Calculated results with some random noise added

baddeleyite-type HfO2, Lu_Hf-F_i pair by approximate HSE06 (remark: Lu_Hf–F_i can rearrange into a lower defect; F_i can rearrange into a lower defect) => binding energy when E_F lies at the conduction band's bottom 0.11 eV